# Surrogate-model predictions for real and hypothetical materials

ML-DFT-r2SCAN predicts that Ca2SnSe3(0001) (space group P-3m1, #164) has an E_vac − E_VBM of 4.96 eV.

ML-r2SCAN+U gives LiCr2Tc2F15(0001) (space group P6322, #182) an E_vac − E_VBM of 6.91 eV.

ML-r2SCAN+rVV10 gives K2HgO2(102) (space group I4/mmm, #139) an E_vac − E_VBM of 3.84 eV.

ML-DFT-r2SCAN gives NaPu2S4I(10-1) (space group C2/m, #12) an E_vac − E_VBM of 5.86 eV.

ML-DFT-r2SCAN gives LiLaS2(0001) (space group R-3m, #166) an E_vac − E_VBM of 5.33 eV.

ML-r2SCAN+rVV10 gives the (0001) surface of TeS2 (tellurium disulfide) (space group P-3m1, #164) an E_vac − E_VBM of 6.11 eV.

ML-r2SCAN+rVV10 gives RbNa2AsSe4(100) (space group I-42m, #121) an E_vac − E_VBM of 5.81 eV.

ML-r2SCAN+U gives Ti2Re2O11(001) (space group C2/m, #12) an E_vac − E_VBM of 8.83 eV.